Ca<sub>2</sub>Cd<sub>2</sub>Ag<sub>3</sub>Te<sub>16</sub>P<sub>3</sub> (C2/c)
functional: ML-r2SCAN+rVV10 shifted to the HSE06 gap
onset of direct absorption at 1 per μm: 1.38 eV

Ca3Al2O6 (I4/mmm)
functional: ML-r2SCAN shifted to the HSE06 gap
onset of direct absorption at 1 per μm: 5.36 eV